These calculated values have been blurred a little, so none is exact.

Evaluating the ΔE_c (MoO3 relative to WSi2N4) for a MoO3/WSi2N4 heterobilayer (remark: unreliable, as it has next to no gap) with approximate r2SCAN+rVV10 with HSE06 band edges gives -1.4 eV.
The entry for monoclinic SrGeO3 (10-1) with a monoclinic YNbO4 (22-1) overlayer records the approximate r2SCAN+rVV10 with HSE06 band edges ΔE_v (YNbO4 relative to SrGeO3) as 0.1 eV.
In the approximate r2SCAN+rVV10 with HSE06 band edges description of orthorhombic HfTe5 (010) on trigonal La2O3 (01-11) (remark: this method failed a lab check: a barrier's change between two metals on one substrate), the hole injection barrier is 2.3 eV.
Q: What is the approximate DFT-HSE06 trap depth E_c − E_t (0/-2) for the Y–Y complex (Y_Zr–Y_Hf) in HfZrO4 (HZO) (Pc, ordered alloy)? A: about 4.7 eV.
The entry for TiN (001)/VSi-terminated A15-structured V3Si (001) records the approximate r2SCAN+rVV10 interfacial cleavage energy as about 2.53 J/m^2.
The migration barrier along [0 0 1] that approximate DFT-r2SCAN assigns to S migration by the interstitial mechanism in HfO2 (Pca21, polar orthorhombic, charge -2) is about 1.03 eV.
For the barrier to long-range migration in three dimensions of Ti_i diffusion in GaSb (gallium antimonide) (singly positive, unpaired electrons: 3) (remark: The search reached its limit of time before it had tried every likely hop, so a lower path is likelier than usual), approximate DFT-r2SCAN yields about 1.22 eV.
The approximate DFT-HSE06 prediction for the pairing energy ((N_O–H_i)^{0} from N_O^{-1} + H_i^{+1}, positive means attraction) of the H–N complex (H_i–N_O) in α-quartz germanium dioxide is about 2.73 eV.
For C on B's site next to Mg on B's site in BN (F-43m), the metastable trap level E_t − E_v (-1/-2) at the approximate DFT-HSE06 level of theory is about 5.20 eV.
The entry for gold containing dissolved tungsten at 650 kelvin records the approximate DFT-r2SCAN ΔG_seg (bulk → GB) as -0.13 eV.
According to approximate DFT-HSE06, the migration barrier along [0 0 1] for Na migration by the interstitial mechanism in SiO2 (P3221, α-quartz, charge +1) equals about 0.63 eV.
Approximate DFT-r2SCAN | the Y–Ta complex (Y_Hf–Ta_Hf) in monoclinic hafnium oxide (P21/c) | trap level E_t − E_v (-1/-2) | 4.5 eV
The impurity segregation energy from the bulk for In in a void of the film (site 1, with 4 Ti and 6 Si as neighbours) at a contact of amorphous Ti0.50Si0.50 on Si, sample 3, according to approximate r2SCAN (VASP, relaxed, spin orbit: False), is about 0.47 eV.
Within approximate DFT-r2SCAN, the interfacial segregation energy relative to bulk In0.5Ga0.5P for the Cd-on-Ga or Cd-on-In substitutional defect at the interface of In0.5Ga0.5P on (001) GaAs (2D concentration of 0.78×10¹⁴ atoms per cm²) comes to -0.15 eV.
For C on O's site next to F on O's site in α-quartz SiO2 (P3221) (remark: C_O–F_O(+1) has rearranged away from the named sites; C_O–F_O(0) has rearranged away from the named sites), we find the approximate PBE0 trap level E_t − E_v (+1/0) to be 1.98 eV.
For a GeH/PbI2 heterobilayer, the ΔE_c (GeH relative to PbI2) at the approximate r2SCAN+rVV10 with HSE06 band edges level of theory is about 1.53 eV.
